Predictions of a model fitted to DFT for real and hypothetical materials (not simulated directly):

Formula; Space group; Theory; Remark; Result
I4/mcm W2B(101) on Fm-3m PbSe(111); -; ML-r2SCAN+rVV10; this method failed a lab check; separation work 2.1 J m-2
CuHf₂Si (11-1); P2₁/m; ML-DFT-r2SCAN; -; work function 4.2 eV
ZnBe₃₁C₁₆; I-43m; ML-DFT-r2SCAN; -; r2SCAN electronic dielectric constant 7.7
LaRh2B2C; I4/mmm; ML-DFT-r2SCAN; -; bulk modulus K 195 GPa
Nb(110) in contact with Si₂N₂O(110) (sinoite type); -; ML-r2SCAN+rVV10 with HSE06 band edges; -; Schottky barrier to the conduction band 3.6 eV
ScCoPr₂O₆; P2₁/c; ML-r2SCAN+U and HSE06; -; ε_inf 4.8
Nb₅Si₄ (0001); P6₃/mcm; ML-r2SCAN+rVV10; -; surface energy γ 2.3 J m-2
Ir₂La₅Ge (101); I4/mcm; ML-DFT-r2SCAN; -; oxygen adsorption energy calculated with the r²SCAN functional -3.2 eV